These calculated values have been blurred a little, so none is exact

approximate DFT-HSE06 predicts that a Nb-for-Ti substitution in rutile (titanium dioxide) (remark: sensitive to the host's soft mode) has a (+1/0) level relative to the valence band maximum of 3.68 eV.
approximate DFT-HSE06 gives a B-for-Si substitution neighboring a B-for-Si substitution in 4H-silicon carbide a (0/−1) level relative to the valence band maximum of 0.89 eV.